Properties predicted by machine learning for real and hypothetical materials.

With ML-r2SCAN+rVV10, we obtain for BaCaBrN (space group I-4) an enthalpy of formation of -1.51 eV per atom.
With ML-r2SCAN, we obtain for Mn3NiP4 (space group Pm) an enthalpy of formation of -0.53 eV per atom.
With ML-r2SCAN+rVV10 with HSE06 band edges, we obtain for Rb2S (111) [Fm-3m] grown on SiC (110) [F-43m] a valence-band offset (Rb2S minus SiC) of 0.95 eV.
Calculations on Sr3Zr3Sb2P4 (space group P-42m) with ML-r2SCAN yield an enthalpy of formation of -1.22 eV per atom.
Calculations on TiNbC2(10-14) (space group R-3m) with ML-r2SCAN yield a r2SCAN-calculated nitrogen adsorption energy ΔE_N of 0.15 eV.
With ML-r2SCAN, we obtain for largely disordered Zr3Tc in contact with HfSiO4 (remark: a learned potential made the glass; this method failed a lab check) an EWF of 3.88 eV.
With an ML model of a dielectric-dependent hybrid + spin-orbit coupling, we obtain for β-AlGaO3/β-Al0.5In0.25Ga1.25O3 on β-Al0.5In0.5GaO3(001) (remark: this method failed a lab check) a conduction-band offset (β-Al0.5In0.25Ga1.25O3 minus β-AlGaO3) of -0.62 eV.
With ML-r2SCAN+rVV10, we obtain for Ca3Mg2(110) (space group I4/mmm) a surface energy σ of 0.65 J/m2.
Calculations on BaTa2Si4O14 (space group Pc) with ML-r2SCAN+rVV10 yield a lattice contribution to the thermal conductivity at room temperature (directional average, single isotope per element, r2SCAN + BTE) of 2.20 W m-1 K-1.
With ML-r2SCAN+rVV10 with HSE06 band edges, we obtain for Nb(110) on Sn-ended CaSnO3(010) (orthorhombic perovskite structure) an Ec − EF at the interface of 0.61 eV.
With ML-r2SCAN, we obtain for NaZr2N3(101) (space group I4/mmm) a valence band maximum below the vacuum level of 3.81 eV.
With ML-r2SCAN+rVV10, we obtain for the Re (0001)/LiGaO2 (010) (β-NaFeO2 type) interface (remark: this method failed a lab check) a reversible work per unit area to separate the interface into two free surfaces of 1.71 J/m2.